Estimates, from a fitted model

ML-estimated formation enthalpy [eV/at.]
As0.11P0.89: -0.04
As7Cd2HO23Zn9: -1.57
neodymium cobalt manganese oxide (NdCo0.8Mn0.2O2.985): -2.65
Nd4Sn4Bi4Br2O19: -2.30
cobalt oxide (Co7O8): -1.29
titanium selenide (TiSe12): -0.26
Te4AgRe: -0.09
cadmium nitride (CdN): 0.41
LuPt2: -1.01
FeP2S4: -0.36
intermetallic SnSc: -0.75
gadolinium yttrium cobalt oxide (Gd0.97Y0.03CoO2.968): -2.60
calcium gallium osmium oxide (CaGa2Os2O8): -1.86
Zr0.94Al0.06N1.15: -1.82
monoclinic lithium nickel oxide (Li2NiO6) [C2/c]: -1.04
Hf0.99Zr0.01C0.97: -1.09